According to ML-r²SCAN, Na5CuO5Tl (Pmm2) has a hole eff. mass of 5.9 m₀.

According to ML-r²SCAN, Hg2(SO3)2(SO4)·2H2O (C2/c) has a hole eff. mass of 4.8 m₀.

At the ML-r2SCAN+rVV10 level, Sc2BaTe4 (Pnma) shows a hole eff. mass of 0.44 m₀.

At the ML-r2SCAN+rVV10 level, Ba2Ge2Te (I-42d) shows a hole eff. mass of 0.85 m₀.

At the ML-r²SCAN level, ZnFe3O6 (Cmmm) shows a hole eff. mass of 1.90 m₀.

At the ML-r2SCAN+rVV10 level, SnAg2K6Ge3Br24 (P-1) shows a hole eff. mass of 2.72 m₀.

According to ML-r2SCAN+U, BaSO3 (C2) has a hole eff. mass of 4.2 m₀.

According to ML-r²SCAN, Ta2BaO6 (P63/mcm) has a hole eff. mass of 1.85 m₀.

According to ML-r2SCAN+rVV10, TaNa5S4Cl2 (P1) has a hole eff. mass of 3.01 m₀.

According to ML-r2SCAN+rVV10, Tl3Br2I (P-3m1) has a hole eff. mass of 0.39 m₀.

According to ML-r²SCAN, AgHfO5V (C2/c) has a hole eff. mass of 6.1 m₀.

According to ML-r2SCAN+U, Bi2FeNb3O12 (Pc) has a hole eff. mass of 4.9 m₀.

According to ML-r2SCAN+rVV10, Cs2KSbCl6 (P21/c) has a hole eff. mass of 5.9 m₀.

At the ML-r²SCAN level, IrLi3H6 (Pnma) shows a hole eff. mass of 5.6 m₀.

At the ML-r²SCAN level, W2Ag2O7 (Ama2) shows a hole eff. mass of 3.3 m₀.

At the ML-r²SCAN level, BiSbO3 (C2/c) shows a hole eff. mass of 2.12 m₀.

According to ML-r2SCAN+rVV10, Ag4SCl2 (Fd-3m) has a hole eff. mass of 1.37 m₀.

At the ML-r2SCAN+rVV10 level, CuYSrTe3 (Cmcm) shows a hole eff. mass of 0.51 m₀.

At the ML-r²SCAN level, LuHO (Pnma) shows a hole eff. mass of 0.89 m₀.

At the ML-r2SCAN+rVV10 level, Sr2AsI (P21) shows a hole eff. mass of 2.90 m₀.

At the ML-r2SCAN+rVV10 level, Ga2LiKBr8 (R-3) shows a hole eff. mass of 5.7 m₀.

At the ML-r2SCAN+rVV10 level, GdO4N (Aem2) shows a hole eff. mass of 3.4 m₀.

According to ML-r²SCAN, Ca3MgOs2O9 (P-3m1) has a hole eff. mass of 2.19 m₀.

According to ML-r2SCAN+U, RuPbO3 (P-1) has a hole eff. mass of 2.00 m₀.